Estimated by a model fitted to DFT

| compound | functional | remark | result |
|---|---|---|---|
| Fd-3m YIr2(111) on Fm-3m YPo(100) | ML-estimated r2SCAN+rVV10 | - | work of separation per unit area 1.69 J m⁻² |
| Pm-3m ZrIr3(110) on P213 RuSi(110) | ML-estimated r2SCAN+rVV10 | this method failed a lab check: work of separation | work of separation per unit area 5.06 J m⁻² |
| Cu₃Ge (100) [Pmmn] on a TcP₃ (100) [Pnma] substrate | ML-estimated r2SCAN+rVV10 | this method failed a lab check: work of separation | work of separation per unit area 2.14 J m⁻² |
| In (101) [I4/mmm] on a ZnGa₂Te₄ (100) [I4̄] substrate | ML-estimated r2SCAN+rVV10 | this method failed a lab check: work of separation | work of separation per unit area 0.62 J m⁻² |
| La (100) [Fm3̄m] on a TlCl (100) [Pm3̄m] substrate | ML-estimated r2SCAN+rVV10 | this method failed a lab check: work of separation | work of separation per unit area 0.54 J m⁻² |
| Im-3m Nb(110) on P63/mmc Re(0001) | ML-estimated r2SCAN+rVV10 | - | work of separation per unit area 5.26 J m⁻² |
| YSi₂ (112̄0) [P6/mmm] on a RbHoS₂ (0001) [R3̄m] substrate | ML-estimated r2SCAN+rVV10 | this method failed a lab check: work of separation | work of separation per unit area 0.32 J m⁻² |
| Ta₃B₂ (110) [P4/mbm] on a PdHg (101) [P4/mmm] substrate | ML-estimated r2SCAN+rVV10 | - | work of separation per unit area 3.57 J m⁻² |
| Ni₃C (112̄3) [R3̄c] on a Pa (110) [I4/mmm] substrate | ML-estimated r2SCAN+rVV10 | - | work of separation per unit area 4.45 J m⁻² |
| Mo₃Ge (100) [Pm3̄n] on a Zr₃Ge (100) [P4₂/n] substrate | ML-estimated r2SCAN+rVV10 | - | work of separation per unit area 4.03 J m⁻² |
| Ti₂InN (0001) [P6₃/mmc] on a KO (111) [Cmce] substrate | ML-estimated r2SCAN+rVV10 | this method failed a lab check: work of separation | work of separation per unit area 0.47 J m⁻² |
| Os (0001) bonded to TiSi₂ (010) (C49 structure) | ML-estimated r2SCAN+rVV10 | this method has passed no lab check, and failed one on pairs that react | interface separation energy 4.54 J m⁻² |